# Machine-learning estimates for possibly hypothetical materials (not calculations)

## BaSr2VF8 (Cmmm)
ML-r2SCAN+U results
average elastic wave velocity vm: 2.66 km s⁻¹

## Mg2Mn5CdAsO12 (P1)
ML-r2SCAN+U results
average elastic wave velocity vm: 3.68 km s⁻¹

## Hf3TaB4 (Cmmm)
ML-r²SCAN results
average elastic wave velocity vm: 4.25 km s⁻¹

## SrAg3Mg (Cm)
ML-r²SCAN results
average elastic wave velocity vm: 1.76 km s⁻¹

## CaY₅O₄ (P4/mmm)
ML-r²SCAN results
average elastic wave velocity vm: 3.53 km s⁻¹

## Sn₂NiSi (P6₃/mmc)
ML-r²SCAN results
average elastic wave velocity vm: 2.63 km s⁻¹

## C10H12S14Y2 (P-1)
ML-r2SCAN+rVV10 results
average elastic wave velocity vm: 2.04 km s⁻¹

## La15Mg6SiPd6Se2 (I4mm)
ML-r²SCAN results
average elastic wave velocity vm: 2.03 km s⁻¹

## Ti₆CO₂N₃ (C2/m)
ML-r²SCAN results
average elastic wave velocity vm: 6.12 km s⁻¹

## Cu3TcRh4 (P-6m2)
ML-r²SCAN results
average elastic wave velocity vm: 3.14 km s⁻¹

## Mg₂CoV₂O₈ (Cmce)
ML-r2SCAN+U results
average elastic wave velocity vm: 4.64 km s⁻¹

## Y₂Fe₃AgP₄ (P3m1)
ML-r²SCAN results
average elastic wave velocity vm: 3.43 km s⁻¹

## BeZnP₂Se₆ (P1̄)
ML-r2SCAN+rVV10 results
average elastic wave velocity vm: 2.13 km s⁻¹

## Ce₂PtC₃Br₆O₆F₂₀ (R3m)
ML-r2SCAN+rVV10 results
average elastic wave velocity vm: 1.68 km s⁻¹

## MgTaN2 (I41/amd)
ML-r²SCAN results
average elastic wave velocity vm: 4.96 km s⁻¹

## Hg₄Zn₃ (Amm2)
ML-r²SCAN results
average elastic wave velocity vm: 1.21 km s⁻¹